Surrogate-model predictions

- HfO2 (Pca21), Zr on Hf's site next to interstitial Mn: ML-predicted HSE06 (remark: shallow levels aren't counted) transition level ε(+/0) measured down from the CBM 2.43 eV
- 4H-SiC, complex of cobalt at an interstitial site and a substitutional vanadium impurity at the silicon site: estimated HSE06 pairing energy ((vanadium_Si–Coᵢ)•• from vanadium_Si• + Coᵢ•, energy released on pairing) 0.35 eV